# Values estimated by a neural network for real and hypothetical materials

| formula | symmetry | system | method | remark | result |
|---|---|---|---|---|---|
| Ir₂Nb₃Zn | P4/mmm, no. 123 | - | ML-r2SCAN meta-GGA | - | plasma frequency ω_p 5.72 eV |
| NiV₂O₆·4H₂O | C2/c, no. 15 | - | ML-r2SCAN+U | - | effective mass of holes 6.5 m_e |
| (100)-oriented Sr₃SnO surface | Pm-3m, no. 221 | - | ML-r2SCAN meta-GGA | - | E_vac − E_F 2.24 eV |
| NaCuTiS₃ | Pnma, no. 62 | substitutional Mn on the Cu site | ML-r2SCAN with HSE06 band edges | further charges may be stable | (1+/0) defect level above the top of the valence band 0.68 eV |
| elemental antimony | R-3m, no. 166 | dilute Ni impurity | ML-r2SCAN+rVV10 | - | heat of solution with respect to the pure elemental solute 0.98 eV |
| Cu₃Au(111)/single-layer WSi₂N₄ | - | - | ML-r2SCAN+rVV10 | - | unrelaxed work of adhesion 0.45 J/m² |
| ZrO₂(−111) (baddeleyite type) with a CuAu(101) overlayer | - | - | ML-r2SCAN+rVV10 with HSE06 band edges | - | Schottky barrier Φ_n 1.72 eV |
| MgScCeS₄ | Imma, no. 74 | - | ML-r2SCAN meta-GGA | - | K_0 68 GPa |
| (021)-oriented Sn₇MnNb₁₆O₄₈ surface | C2/m, no. 12 | - | ML-r2SCAN+U | - | surface formation energy 0.70 J/m² |
| rock-salt NdS(100) on top of cubic GaN(110) | - | - | ML-r2SCAN+rVV10 with HSE06 band edges | this method failed a lab check; 4f levels left out | Schottky barrier Φ_n 0.67 eV |
| KLiY₂O₄ | Imma, no. 74 | - | ML-DD-RSH-CAM with spin-orbit coupling | - | estimated electronic band gap 7.17 eV |
| CaGa₆Sn₂ | Immm, no. 71 | - | ML-r2SCAN meta-GGA | - | plasma frequency ω_p 5.42 eV |
| amorphous Al74Hf20Ta6 oxide | - | - | ML-r2SCAN with HSE06's shift | a learned potential made the glass; this method failed a lab check | estimated Tauc bandgap E_g 5.40 eV |
| Na₁₉Al₁₃Bi₈O₄₀ | Pca2₁, no. 29 | - | ML-r2SCAN+rVV10, quasi-harmonic to first order | - | r2SCAN-calculated average linear thermal expansivity at T = 300 K 7.5 ppm/K |
| Re/Si(001) Schottky contact, with segregated H | - | - | ML-r2SCAN meta-GGA | - | areal energy density of the interface 1.10 J/m² |
| crystalline Os₃ZrC₄ on amorphous HfO₂ | - | - | ML-r2SCAN meta-GGA | a learned potential made the glass | unrelaxed W_sep 2.03 J/m² |